Values estimated by a neural network for possibly hypothetical materials (not simulated directly):

With ML-DFT-HSE06, we obtain for Ga on Sc's site in Ba3Sc4O9 (R-3m) (remark: further charges may be stable) a transition level above valence band (0/-1) of 4.46 eV.
Calculations on the junction between Al0.1875Ga0.8125As0.25Sb0.75 and Al0.5Ga0.5As0.75Sb0.25 grown on In0.375Al0.625As(001) with ML-HSE06 + SOC (remark: this method failed a lab check) yield a hole barrier from the first layer into the second of 0.62 eV.